Estimates, from a fitted model

For each compound: ML-estimated bulk modulus [GPa]; ML-estimated volume per atom [Å³]
Y2CoSn2 = 80 23.0
SrSm2Al2Te3O13 = 80 14.17
K9TlAg4O8 = 37 21.3
Co3N = 210 9.86
Bi2S2.97Se0.03 = 37 25.1
NaAl(GeO3)2 = 120 10.94
Sm1.59Bi0.41Ir2O7 = 190 12.57
BeO0.99S0.01 = 220 7.09
TeFe5 = 100 13.97
LuC = 140 14.94
Zr0.57Mn0.43 = 110 18.16
BiAu2O4F = 90 14.39
SrMnH9 = 32 9.01
Ca2AlCu2F11 = 70 12.34
La0.88Y0.12Cu2 = 64 20.3
Ni2Mg3C0.45N0.55 = 100 13.91
PrCrAs3 (Pbcm, #57) = 100 19.78
Ba2MgO4 = 80 15.98
Tm4Mg6Pd3H6O21 = 120 10.09
BaEuMn4Zn3As6 = 51 21.6
Dy6Cd9P4H6O25 = 100 12.44
IrPbSe3 = 65 22.8
NaH2BrSe = 13 21.3
Cd(SbSe2)2 = 32 26.9